Compound  Space group  Case  Functional  Remark  Result
Al5C2Ge4Pd2Ta6  No. 227  -  ML-DFT-r2SCAN  -  shear modulus 97 GPa
NaMnCrHf3O8  R3m  -  ML-DFT-r2SCAN  -  predicted electronic band gap 0.8 eV
Ba3O21Ta4Ti4  No. 15  -  ML-DFT-r2SCAN  -  predicted electronic band gap 2.8 eV
BaZrO3(110) with a MgO(100) overlayer  -  -  ML-r2SCAN+rVV10 with HSE06 band edges  -  barrier height for holes going from MgO to BaZrO3 0.8 eV
O2S6Sb5Tl  No. 7  -  ML-r2SCAN+rVV10  -  shear modulus 12 GPa
monolayer MoSi2N4 on Td-MoTe2  -  -  ML-r2SCAN+rVV10  -  work of adhesion W_adh for rigid separation 0.3 J/m²
amorphous SiO2/HfO2 with an oxide layer of 75% Be and 25% Gd  -  -  ML-DFT-r2SCAN  a learned potential made the glass; this method failed a lab check; the HfO2 is largely crystalline  ΔVT -0.09 V
olivine-type GeMg2Se4  -  Al replacing Ge (Al_Ge)  ML-r2SCAN with HSE06 band edges  further charges may be stable  (-/0) charge transition level above the VBM 0.4 eV
Be2MgSe3  No. 36  Be on the Mg site (Be_Mg), in the growth that favours it most  ML-r2SCAN with HSE06 band edges  further charges may be stable  formation energy for EF in the middle of the band gap 0.1 eV
GaInNa12P3Sb3  No. 2  -  ML-r2SCAN, quasi-harmonic to first order  -  r²SCAN orientation-averaged coefficient of linear thermal expansion at room temperature 29 ppm/K
GdI6Lu  No. 146  -  ML-DFT-HSE06  -  predicted electronic band gap 3.7 eV
single-layer ZrS2/Bi(01-12) interface  -  -  ML-r2SCAN+rVV10  -  work of adhesion W_adh for rigid separation 0.4 J/m²
GeO8Sn3  No. 71  N replacing O (N_O), in the growth that favours it most  ML-r2SCAN with HSE06 band edges  further charges may be stable  formation energy for EF in the middle of the band gap 2.6 eV
Al3CuSb2Te2  No. 26  -  ML-HSEsol  -  predicted electronic band gap 1.6 eV
Ca3Mn2Ni8Rh11Ta6  No. 51  -  ML-DFT-r2SCAN  -  unscreened plasma frequency 2.4 eV
Mo3Ru on top of amorphous ZrO2  -  -  ML-DFT-r2SCAN  a learned potential made the glass; this method failed a lab check  eWF 4.1 eV